BaCa2MoO6 (R-3) / ML-r2SCAN+U / effective mass of a hole (m*_h) 4 m₀
AlO4Ta (Cmmm) / ML-r2SCAN+rVV10 / effective mass of a hole (m*_h) 1.7 m₀
AuCa2FO2 (R-3m) / ML-r2SCAN meta-GGA / effective mass of a hole (m*_h) 6 m₀
Bi2S5Sr2 (Ima2) / ML-r2SCAN+rVV10 / effective mass of a hole (m*_h) 0.4 m₀
Si5O4N4 (Pmn21) / ML-r2SCAN meta-GGA / effective mass of a hole (m*_h) 2.4 m₀
AuCuSe2Sr (Cmme) / ML-r2SCAN+rVV10 / effective mass of a hole (m*_h) 0.5 m₀
C12H12CdCl2Zr2O2 (P-1) / ML-r2SCAN+rVV10 / effective mass of a hole (m*_h) 7 m₀
CsH2O2Pd (Pnnm) / ML-r2SCAN+rVV10 / effective mass of a hole (m*_h) 3 m₀
Cl30Hg4NbRb9Tl11 (R3) / ML-r2SCAN+rVV10 / effective mass of a hole (m*_h) 14 m₀
BiLaS3 (R3c) / ML-r2SCAN meta-GGA / effective mass of a hole (m*_h) 1.1 m₀
Rb2MgGeS4 (I-42m) / ML-r2SCAN+rVV10 / effective mass of a hole (m*_h) 1.9 m₀
As2Li8O13Ti2 (P21/c) / ML-r2SCAN meta-GGA / effective mass of a hole (m*_h) 6 m₀
CuMgO12V4 (C2) / ML-r2SCAN+U / effective mass of a hole (m*_h) 14 m₀
C16H14O6 (Pba2) / ML-r2SCAN+rVV10 / effective mass of a hole (m*_h) 7 m₀
CdCl6K2Pb (P1) / ML-r2SCAN+U / effective mass of a hole (m*_h) 1.6 m₀
Ca2Cl6CsLi (P1) / ML-r2SCAN+rVV10 / effective mass of a hole (m*_h) 7 m₀
Cd16S15Te (Im-3m) / ML-r2SCAN+rVV10 / effective mass of a hole (m*_h) 0.7 m₀
AlLiMo2O8 (P-1) / ML-r2SCAN meta-GGA / effective mass of a hole (m*_h) 10 m₀
Cr6O24Ti6W (P21/c) / ML-r2SCAN meta-GGA / effective mass of a hole (m*_h) 9 m₀
Ag2PbS4Sn (Pmn21) / ML-r2SCAN meta-GGA / effective mass of a hole (m*_h) 0.9 m₀
SSeZn2 (Pmc21) / ML-r2SCAN+rVV10 / effective mass of a hole (m*_h) 0.8 m₀
B2O6PdSr (R-3) / ML-r2SCAN meta-GGA / effective mass of a hole (m*_h) 2.8 m₀
GaInK2S4 (C2/c) / ML-r2SCAN, averaged at 300 K, over all directions / average effective mass of holes 1.7 m₀
Al2HfO6Zn (C2/c) / ML-r2SCAN+U / effective mass of a hole (m*_h) 2.7 m₀
Co8CrMn7S16 (P-4) / ML-r2SCAN+rVV10 / effective mass of a hole (m*_h) 4 m₀
Sr4Zr3O10 (I4/mmm) / ML-r2SCAN+U / effective mass of a hole (m*_h) 2.7 m₀
Ho2Lu4O12S3Si3 (Fmmm) / ML-r2SCAN meta-GGA / effective mass of a hole (m*_h) 1.4 m₀
Bi4Ga6Se15 (Cm) / ML-r2SCAN meta-GGA / effective mass of a hole (m*_h) 1.9 m₀
Cl2H3NO2Si6 (P-1) / ML-r2SCAN+rVV10 / effective mass of a hole (m*_h) 1.5 m₀
AlB3Mg4O10 (Immm) / ML-r2SCAN meta-GGA / effective mass of a hole (m*_h) 3.2 m₀
Ba3Ca2F24Ni6Sr (Cc) / ML-r2SCAN+U / effective mass of a hole (m*_h) 25 m₀
Ag2Br6Te (Cc) / ML-r2SCAN+rVV10 / effective mass of a hole (m*_h) 2.6 m₀